Surrogate-model predictions

We ran ML-predicted DFT (r2SCAN) on hafnium interstitial migration in 3C-carborundum (charge state +2) and found that its migration barrier is 1.91 eV.